Machine-learning estimates, not calculations

crystal  functional  remark  ideal work of separation [J/m2]
MoO2 (101) [P42/mnm] on Na3P (0001) [P63/mmc]  ML-predicted r2SCAN+rVV10  this method failed a lab check: work of separation  1
YNiBi (110) [F-43m] on CuAlS2 (110) [I-42d]  ML-predicted r2SCAN+rVV10  -  1.1
P63/mmc Nb2GaC(0001) on P212121 Ag2SiO3(001)  ML-predicted r2SCAN+rVV10  this method failed a lab check: work of separation  3.5
Mg3Sb2 (0001) [P-3m1] on AgScSe2 (10-12) [P-3m1]  ML-predicted r2SCAN+rVV10  -  1
P-43m Cu3NbSe4(110) on Pnma CsPbBr3(010)  ML-predicted r2SCAN+rVV10  -  0.6
RuO2 (101) [P42/mnm] on Bi4Se3 (0001) [R-3m]  ML-predicted r2SCAN+rVV10  -  0.6
Pt2B (0001) [P63/mmc] on HfO2 (001) [P42/nmc]  ML-predicted r2SCAN+rVV10  this method failed a lab check: work of separation  1.4
FeCo (110) [Pm-3m] on Nb3Ge (100) [Pm-3n]  ML-predicted r2SCAN+rVV10  -  4.1
Nb4O5 (100) [P42/nmc] on Ag (111) [Fm-3m]  ML-predicted r2SCAN+rVV10  -  1.9
Cu3VSe4 (100) [P-43m] on SnF4 (001) [I4/mmm]  ML-predicted r2SCAN+rVV10  -  0.4
Cu2GeTe3 (101) [Imm2] on Ge4As2Te7 (0001) [R-3m]  ML-predicted r2SCAN+rVV10  this method failed a lab check: work of separation  0.5
I4/mcm TlInSe2(110) on Fd-3m Ge(100)  ML-predicted r2SCAN+rVV10  -  0.9
VIr3 (100) [Pm-3m] on LaMg (100) [Pm-3m]  ML-predicted r2SCAN+rVV10  -  4.3
CuS2 (110) [Pa-3] on Na (110) [Im-3m]  ML-predicted r2SCAN+rVV10  -  1.8
CrB4 (001) [Pnnm] on Ru (10-11) [P63/mmc]  ML-predicted r2SCAN+rVV10  -  5.1
I-4 Ni3P(110) on Pm-3m ThTe(110)  ML-predicted r2SCAN+rVV10  -  2.4
MgAg (110) [Pm-3m] on Si3N4 (10-10) [P31c]  ML-predicted r2SCAN+rVV10  this method failed a lab check: work of separation  2.2
RbLaO2 (10-14) [R-3m] on ZrO2 (110) [Fm-3m]  ML-predicted r2SCAN+rVV10  -  1.6
Fd-3m HfW2(100) on C2/c CaAl4O7(110)  ML-predicted r2SCAN+rVV10  this method failed a lab check: work of separation  2.7
Fm-3m AcH2(111) on P42/mnm TaO2(101)  ML-predicted r2SCAN+rVV10  -  1.6
Zr2Se (110) [Pnnm] on CuI (110) [F-43m]  ML-predicted r2SCAN+rVV10  this method failed a lab check: work of separation  1.6
WN (10-10) [P-6m2] on In (101) [I4/mmm]  ML-predicted r2SCAN+rVV10  -  0.9
Ta3Al2C (110) [P4132] on KI (110) [Fm-3m]  ML-predicted r2SCAN+rVV10  this method failed a lab check: work of separation  0.7
Fm-3m ZrC(100) on I-42m Ag2BaGeS4(001)  ML-predicted r2SCAN+rVV10  this method failed a lab check: work of separation  0.9